| formula | symmetry | theory | static dielectric constant |
|---|---|---|---|
| Ba3YbBi2I2 | C2/c | ML-r2SCAN and r2SCAN+rVV10 | 13.3 |
| Rb₂CS₃ | C2/m | ML-r2SCAN and r2SCAN+rVV10 | 5.62 |
| Be₂Ga₂O₅ | C2/c | ML-r2SCAN | 10.0 |
| TiAl₆NiO₁₂ | R3c | ML-r2SCAN+rVV10 | 11.9 |
| C₂H₂CuN₃ | P2₁3 | ML-r2SCAN and r2SCAN+rVV10 | 4.57 |
| Ni₄Zr₃As₄ | I4̄2m | ML-r2SCAN | 22.6 |
| BFeCrO₄ | Imma | ML-r2SCAN+U and HSE06 | 10.4 |
| BiAl₆ScLa₄O₁₈ | C2/m | ML-r2SCAN and r2SCAN+rVV10 | 21.4 |
| AlRb₂Si₄O₁₀F | I4/m | ML-r2SCAN | 5.30 |
| CaY4CdO8 | P2 | ML-r2SCAN+U and HSE06 | 13.1 |
| InSbO4 | I-43m | ML-HSE06 | 7.5 |
| NdGa3(BO3)4 | R32 | ML-r2SCAN | 12.7 |
| BiCa₂SbO₆ | C2/m | ML-r2SCAN | 28.2 |
| Zr₅Ga₂O₁₃ | R3 | ML-r2SCAN | 25.4 |
| SrSiP₂ | I4̄2d | ML-r2SCAN | 17.4 |
| ErDy₂O₃F₃ | I4̄m2 | ML-r2SCAN | 14.4 |
| Ba2LuHfHO5 | P4/mmm | ML-r2SCAN | 29.9 |
| Li2Ti6S13 | C2/m | ML-r2SCANh | 69 |
| Li2Hg3Ga2S2Br6 | P-1 | ML-HSEsol | 9.0 |
| CaWO4 | P2/c | ML-r2SCAN | 13.4 |
| α-LaB₃O₆ | - | ML-r2SCAN | 9.2 |
| Tb2Bi3B3O12 | Pm | ML-r2SCANh | 21.4 |
| N₂O₄ | P2₁/c | ML-r2SCAN | 4.31 |
| Cu3K2GaO6 | C2/m | ML-r2SCAN | 9.6 |
| Al₆Sr₄O₁₂S | P2₁/m | ML-r2SCAN | 9.7 |
| Sc₂O₂Se | P6₃/mmc | ML-r2SCANh | 16.3 |
| MnRb₂F₆ | P6₃mc | ML-r2SCAN+U and HSE06 | 5.50 |
| HgBaTe₂ | Pmc2₁ | ML-r2SCANh | 16.7 |
| C₁₆H₁₅FO₄ | P1̄ | ML-r2SCAN and r2SCAN+rVV10 | 3.78 |
| NbLiCs₂Se₄ | Fddd | ML-r2SCAN and r2SCAN+rVV10 | 6.7 |
| ordered Hg₀.₇₅Zn₀.₂₅S | P4̄3m | ML-r2SCAN | 19.1 |
| Fe₂S₃O₁₂ | Pbcn | ML-HSE06 | 9.1 |